Output of a DFT surrogate.

| Crystal | Symmetry | Case | Theory | Remark | Result |
|---|---|---|---|---|---|
| BL CrSe(SeH)2 | - | - | ML-r2SCAN+rVV10 | this method failed a lab check | work of separation 0.34 J/m² |
| cubic lanthanum tin nitride (La3SnN) | Pm-3m | (100)-oriented surface | ML-r2SCAN | - | surface energy 0.8 J/m2 |
| monoclinic copper titanium selenide (CuTiSe2) | C2/m | - | ML-r2SCAN+rVV10 | - | estimated band gap 0.0 eV |
| melt-quenched amorphous magnesium titanium silicon oxide (Mg0.79Ti0.16Si0.05O1.21) | - | - | ML-HSE06 | a learned potential made the glass | estimated gap with tail states 4.5 eV |
| cubic YIrPdZn intermetallic | F-43m | - | ML-r2SCAN | - | plasma frequency 4.6 eV |
| triclinic BaMo(AsO4)2 | P-1 | migration of the Ba vacancy, ion charge: 2, path: the easiest | ML-HSE06 on a learned potential's paths | - | migration barrier 1.6 eV |
| triclinic MgCdHg2Te2Se5 | P-1 | I_Se center | ML-HSE06 | further charges may be stable | transition level above valence band (+1/0) 1.0 eV |
| orthorhombic Co2PtZn3 intermetallic | Cmmm | - | ML-r2SCAN | - | estimated band gap 0.0 eV |
| tetragonal La5Sn2Bi intermetallic | I4/mcm | - | ML-r2SCAN+rVV10 | without LO-TO splitting | highest zone-center phonon 142 cm-1 |
| tetragonal titanium rhenium technetium telluride (TiReTcTe) | P4/nmm | - | ML-r2SCAN+rVV10 | - | bulk modulus 188 GPa |
| AgCuCdSiTe4 | I-4 | Sb on Te's site, in the growth that favours it most | ML-r2SCAN+rVV10 with HSE06 band edges | further charges may be stable | formation energy with Fermi level in mid gap 1.0 eV |
| orthorhombic copper scandium titanium phosphide (CuScTiP4) | Imma | - | ML-HSE06 | - | estimated band gap 0.0 eV |